| Compound | Symmetry | System | Theory | Result |
|---|---|---|---|---|
| monoclinic SrMg11Ir intermetallic | C2/m, No. 12 | (010) surface | an ML model of the study of adsorption in HSE06 (starting from r2SCAN's structures) | ΔE_H* (HSE06) -0.48 eV |
| HfRu3B | Pm-3m | (111) surface | an ML model of the study of adsorption in HSE06+D4 (starting from r2SCAN's structures) | CO adsorption energy (HSE06+D4) -2.80 eV |
| tetragonal rhodium zinc arsenide (Rh4Zn3As) | P4/mmm, No. 123 | (001) surface | ML-RPBE | RPBE-calculated hydrogen adsorption energy ΔE_H* -0.27 eV |
| orthorhombic RbSr2SbO5 | Immm, No. 71 | (010) surface | ML-RPBE | RPBE-calculated nitrogen adsorption energy ΔE_N* 2.45 eV |
| Sc2FePt | P4/mmm | (114) surface | ML-DFT (r2SCAN) | energy of carbon adsorption with the regularized-restored SCAN (r²SCAN) functional 1.35 eV |
| tetragonal GdCu2Sn2 intermetallic | P4/nmm, No. 129 | (100) surface | ML-RPBE | RPBE-calculated oxygen adsorption energy ΔE_O* -1.40 eV |
| monoclinic hafnium niobium carbide (Hf2Nb2C3) | C2/m, No. 12 | (20-1) surface | ML-DFT (r2SCAN) | E_ads of OH (r2SCAN) -2.50 eV |
| rhombohedral Y2Rh3Zn intermetallic | R-3m, No. 166 | (10-11) surface | ML-BEEF-vdW, on RPBE's structures | adsorption energy ΔE_H calculated with the BEEF-vdW functional -0.60 eV |
| trigonal sodium copper sulfide (NaCu3S3) | P-31m, No. 162 | (2-1-12) surface | ML-RPBE | RPBE-calculated nitrogen adsorption energy ΔE_N* 1.79 eV |
| tetragonal iron silicide (Fe4Si) | I4/m, No. 87 | (103) surface | ML-RPBE | RPBE-calculated nitrogen adsorption energy ΔE_N* -0.67 eV |
| orthorhombic rubidium barium neptunium sulfide (RbBa2NpS5) | Immm, No. 71 | (100) surface | ML-DFT (r2SCAN) | E_ads of OH (r2SCAN) 0.08 eV |
| CaPdAg | Cmcm | (130) surface | ML-DFT (r2SCAN) | E_ads of CO (r2SCAN) -1.16 eV |
| monoclinic Sc6C3P | P21/m, No. 11 | (11-1) surface | an ML model of the study of adsorption in HSE06 (starting from r2SCAN's structures) | ΔE_Cl* (HSE06) -3.35 eV |
| C3As4 | P-43m | (211) surface | ML-RPBE | RPBE-calculated hydrogen adsorption energy ΔE_H* -0.44 eV |
| tetragonal manganese monoselenide (MnSe) | P4/mmm, No. 123 | (001) surface | ML-RPBE | CO adsorption energy (RPBE) -0.30 eV |
| tetragonal LiNiAl2 intermetallic | P4/mmm, No. 123 | (111) surface | ML-DFT (r2SCAN) | E_ads of NH3 (r2SCAN) -0.76 eV |
| cubic VFeRuGa intermetallic | F-43m, No. 216 | (110) surface | ML-RPBE | RPBE-calculated nitrogen adsorption energy ΔE_N* -1.14 eV |
| monoclinic barium gallium arsenide (Ba3GaAs3) | P21/c, No. 14 | (100) surface | ML-RPBE | COOH adsorption energy (RPBE) -0.34 eV |
| hexagonal BaInSn intermetallic | P63/mmc, No. 194 | (20-21) surface | ML-DFT (r2SCAN) | energy of chlorine adsorption with the regularized-restored SCAN (r²SCAN) functional -2.21 eV |
| tetragonal silver mercury indium telluride (AgHg2InTe4) | I-42m, No. 121 | (102) surface | ML-BEEF-vdW, on RPBE's structures | adsorption energy ΔE_ads of COOH calculated with the BEEF-vdW functional 0.32 eV |
| monoclinic calcium rhodium oxide (CaRhO3) | P21/m, No. 11 | (021) surface | ML-DFT (r2SCAN) | E_ads of CH3 (r2SCAN) -0.56 eV |
| rhombohedral cesium yttrium plutonium sulfide (Cs3Y3PuS8) | R-3m, No. 166 | (01-12) surface | ML-RPBE | RPBE-calculated chlorine adsorption energy ΔE_Cl* -0.48 eV |
| ThPtSn3 | I4mm | (112) surface | an ML model of the study of adsorption in HSE06+D4 (starting from r2SCAN's structures) | E_ads(F) from HSE06+D4 -1.81 eV |
| tetragonal Sc2Co2Mg intermetallic | P4/mbm, No. 127 | (201) surface | ML-RPBE | RPBE-calculated nitrogen adsorption energy ΔE_N* -1.44 eV |